Ga2Zn3Ce4Sr2 (R-3m, #166)
functional: ML-r²SCAN
stiffness coefficient c44: 24 GPa

IrMg2Ge (P63/mmc, #194)
functional: ML-r²SCAN
stiffness coefficient c44: 61 GPa